Approximate values from a learned model for possibly hypothetical materials

Formula & Symmetry & System & Method & Remark & Result \\
\hline
monoclinic BrCaO₃Tl & P2₁/c & - & ML-hybrid DFT (HSE06) & - & high-frequency dielectric constant 3.95 \\
amorphous Si86Mg7Co4N3 oxynitride with 41% N & - & - & ML-DFT (r2SCAN) & a learned potential made the glass & static k value 6.57 \\
Na–Ge–As glass (44 at.% Na, 22 at.% Ge and 34 at.% As) & - & - & ML-r²SCAN with HSE06's shift & a learned potential made the glass; this method failed a lab check & estimated Eg (Tauc) 1.42 eV \\
zinc tin aluminum oxide glass (Sn/(Zn+Sn+Al) = 0.26, Al/(Zn+Sn+Al) = 0.08) & - & - & ML-r²SCAN+rVV10 & a learned potential made the glass & modulus of elasticity 109 GPa \\
YGa₂/F-terminated diamond(111) & - & - & ML-r²SCAN with HSE06 band edges & this method failed a lab check & Schottky barrier Φn 0.43 eV \\
NbZrMn4 & F-43m & - & ML-DFT (r2SCAN) & - & estimated bandgap energy 0.00 eV \\
orthorhombic Cu₂O₉PbSTl₂ & Cmm2 & migration of the O interstitial, ion charge: -2, path: the easiest & ML-r²SCAN on a learned potential's paths & - & migration barrier 0.84 eV \\
Ta & Im-3m & dilute Zr solute & ML-DFT (r2SCAN) & - & solution enthalpy referenced to the pure solute element 0.67 eV \\
niobium-tin(111) covered by orthorhombic calcium stannate (001) & - & - & ML-r²SCAN+rVV10 & this method failed a lab check & ideal work of separation 3.40 J/m2 \\
orthorhombic Au₂Co₂CuInTa₂Ti & Imm2 & - & ML-DFT (r2SCAN) & - & modulus of elasticity in shear 59 GPa \\
lithium fluoride (100)/magnesium oxide (100) interface & - & - & ML-r²SCAN+rVV10 with HSE06 band edges & - & valence band offset (film relative to the substrate) -3.50 eV \\
monoclinic Bi₂O₁₁Te₄ & P2₁/c & - & ML-r²SCAN+rVV10 & - & effective mass of holes 3.9 m_0 \\
orthorhombic BiGaSr₂Te₅ & Cmc2₁ & - & ML-r²SCAN+rVV10 & - & effective mass of holes 0.59 m_0 \\
Zn–Te–S glass (5 at.% Zn, 71 at.% Te and 24 at.% S) & - & - & ML-r²SCAN+rVV10 & a learned potential made the glass & energy of formation from the elements 0.05 eV per atom \\
Zr3Ag2Ir2 & I4/mmm & (110) surface & ML-DFT (r2SCAN) & - & WF 4.11 eV \\
rhombohedral Ag₂O₇Ta₂(022̄1) surface & R3m & - & ML-DFT (r2SCAN) & - & surface energy 0.86 J/m2 \\